Estimated by a model fitted to DFT

With ML-predicted HSE06, we obtain for the O_Si-Fe_i complex in 3C-SiC [F-43m] (remark: shallow levels aren't counted) a transition level for +2/+1 relative to the VBM of 0.77 eV.

Calculations on the Mg_In-Mn_i pair in cubic InP [F-43m] with estimated HSE06 (remark: shallow levels aren't counted) yield a E(+1/0) − E_VBM of 0.86 eV.

Calculations on Si on In's site next to interstitial H in InGaZnO4 [P2/m] (an ordered alloy) with ML-estimated HSE06 yield a neutral complex dissociation energy of 0.15 eV.

Calculations on Zn substituting for Y beside Sc in place of one Y atom in cubic Y2O3 [Ia-3] with ML-HSE06 (remark: shallow levels aren't counted) yield a transition level above valence band (0/-1) of 1.16 eV.

Calculations on a single P atom replacing Te as a nearest neighbour of the C-on-Te substitution in zinc-blende CdTe [F-43m] with estimated HSE06 (remark: shallow levels aren't counted) yield a transition level above valence band (-1/-3) of 0.83 eV.

Calculations on Mo replacing an In atom next to Se replacing an O atom in bixbyite In2O3 [Ia-3] with surrogate HSE06 yield a binding energy of the complex formed via Mo_In(+3) + Se_O(+2) → Mo_In–Se_O(+5) of -1.59 eV.

Calculations on calcium substituting for zinc paired with a Cu_i interstitial in wurtzite ZnO with ML-HSE06 yield a binding energy (positive if they attract) (Ca_Zn(0) + Cu_i(+1) → Ca_Zn–Cu_i(+1)) of 0.17 eV.

With ML-predicted HSE06, we obtain for the nearest-neighbour pair of interstitial K and one N atom in an interstitial position in hexagonal GaN a binding energy (positive if they attract) (K_i(+1) + N_i(-1) → K_i–N_i(0)) of 1.2 eV.

With ML-HSE06, we obtain for a complex of Re at a site normally held by Al and the Fe_Al substitutional defect at nearest-neighbour separation in θ-Al2O3 [C2/m] a fixed-charge binding energy for Fe_Al(-1) + Re_Al(+1) → Fe_Al–Re_Al(0) of 0.88 eV.

Calculations on the Ga_Mg-Sn_Mg pair in rock-salt MgO with ML-predicted HSE06 yield a fixed-charge binding energy for Ga_Mg(-1) + Sn_Mg(0) → Ga_Mg–Sn_Mg(-1) of 0.46 eV.

With ML-predicted r2SCAN, we obtain for Pt atom at an interstitial site with charge +1 in Cu2O (cuprite) a migration energy of 0.83 eV.

With ML-HSE06, we obtain for a complex of an As_Ge substitution and fluorine replacing a germanium atom in diamond-cubic Ge [Fd-3m] (remark: shallow levels aren't counted) a E_C − ε(+2/+1) of 0.56 eV.